Predictions of a model fitted to DFT for materials that may not exist (not first-principles results)

Within ML-DFT-r2SCAN, melilite-type ZnBa2Ge2O7 (at a temperature of 300 K) is found to have a κ-weighted median phonon relaxation time of 14.2 ps.